Nb3Te/AlN (0001) metal-semiconductor junction by ML-r2SCAN meta-GGA -> areal energy density of the interface 2.19 J/m2
monoclinic Ag2BiF6 in C2/m, (001)-oriented surface by ML-r2SCAN meta-GGA -> specific surface energy 0.23 J/m2
R-3m Bi2Te3 (0001)/P42/mnm MgF2 (110) stack by ML-r²SCAN+rVV10 with HSE06 band edges -> ΔEv (Bi2Te3 relative to MgF2) 5.89 eV
interface of Ge0.25Si0.75 with Ge0.3125Si0.6875, coherently strained to (001)-oriented Si0.75Ge0.25 by ML-HSE06 + SOC (remark: this method failed a lab check) -> ΔEc (Si0.6875Ge0.3125 relative to Si0.75Ge0.25) 0.05 eV
monoclinic Ag2CdSe2SnTe2 in Pc by ML-r²SCAN+rVV10 -> predicted band gap Eg 0.32 eV
interface of Ga0.375In0.625As with InP, coherently strained to (110)-oriented GaSb by ML-HSE06 + SOC (remark: this method failed a lab check) -> ΔEc (InP relative to In0.625Ga0.375As) 0.37 eV
monoclinic C4Nb2O13 in Pc, (010)-oriented surface by ML-r2SCAN meta-GGA -> specific surface energy 0.64 J/m2
R-3m Ba3As2O8(0001) on Ibam SiS2(100) by ML-r²SCAN+rVV10 (remark: this method failed a lab check) -> work of separation (WoS) 0.20 J/m2
triclinic Ac6Cl15La9O35Si10 in P-1 by ML-r2SCAN meta-GGA -> me* 23.4 m₀
cubic GeSe4Y2 in Fd-3m, iodine on the selenium site (I_{Se}) by an ML model of the study of a defect (r²SCAN+rVV10, against HSE06's band edges) (remark: further charges may be stable) -> ΔEf of the defect at midgap under optimal growth conditions for its formation 1.21 eV
ScH2/InGaAs2 (110) metal-semiconductor junction by ML-r2SCAN meta-GGA -> areal energy density of the interface 0.33 J/m2
RaYScTe4 in P-1 by ML-r²SCAN, quasi-harmonic to first order -> mean linear thermal expansion coefficient at 300 K from r2SCAN 13.8 10⁻⁶/K
interface between Ga (010) and wurtzite-structured ZnO (11−20) by ML-r²SCAN+rVV10 with HSE06 band edges -> n-type SBH -0.11 eV
a-Hf0.8Sr0.2Se1.31N0.33/4H-SiC interface by ML-r²SCAN with hybrid band edges (remark: a learned potential made the glass; this method failed a lab check) -> conduction band discontinuity (barrier for electrons) 0.18 eV
cubic MgSc2Se4 (magnesium scandium selenide) in Fd-3m, bromine on the selenium site (Br_{Se}) by ML-HSE06 hybrid DFT (remark: further charges may be stable) -> (1+/0) level relative to the valence band maximum 2.01 eV
a-W–Ba–O (22.2 at.% W, 5.6 at.% Ba and 72.2 at.% O) by ML-r2SCAN meta-GGA (remark: a learned potential made the glass) -> static relative permittivity εr 10.7
HfO2 in Pnma, Sc on Hf's site, in the growth that favours it most by ML-r²SCAN with HSE06 band edges (remark: further charges may be stable) -> defect formation enthalpy with the Fermi energy at midgap 0.27 eV
interface of Ba0.5Pb0.5Hf0.25Ti0.75O3 with KNb0.5Ta0.5O3, coherently strained to (001)-oriented AgNbO3 by an ML model of a dielectric-dependent hybrid + SOC (remark: this method failed a lab check) -> ΔEv (Ba0.5Pb0.5Hf0.25Ti0.75O3 relative to KTa0.5Nb0.5O3) 0.89 eV
Sm5SbTe5 in C2/m, (010) surface by ML-r2SCAN meta-GGA -> specific surface energy 0.44 J/m2
Fm-3m ZrN (100)/I-42d CuAlSe2 (101) contact by ML-r²SCAN+rVV10 with HSE06 band edges (remark: this method failed a lab check) -> n-type SBH 0.78 eV
rhombohedral GaO3Y in R-3c by ML-r²SCANh -> high-frequency dielectric constant 4.02
interface of In0.375Ga0.625As0.8125P0.1875 with Ga0.4375Al0.5625As, coherently strained to (001)-oriented GaAs by ML-HSE06 + SOC (remark: this method failed a lab check) -> ΔEv (In0.375Ga0.625As0.8125P0.1875 relative to Al0.5625Ga0.4375As) 0.37 eV
cubic Mo (molybdenum) in Im-3m, dilute solid solution of hafnium by ML-r2SCAN meta-GGA -> solution energy referenced to the solute's elemental chemical potential -0.46 eV
interface of β-Al0.25In0.5Ga1.25O3 with β-Ga1.5In0.5O3, coherently strained to (010)-oriented β-In0.25Ga1.75O3 by an ML model of a dielectric-dependent hybrid + SOC (remark: this method failed a lab check) -> ΔEc (β-In0.5Ga1.5O3 relative to β-Al0.25In0.5Ga1.25O3) -0.19 eV